1. amorphous Zr67Ni15Ga9Al9 oxide: ML-r2SCAN meta-GGA (remark: a learned potential made the glass) static dielectric constant 20.3